Rb8H3S(10-14) slab (R-3m)
functional: ML-DFT-r2SCAN
surface energy γ: 0.10 J/m²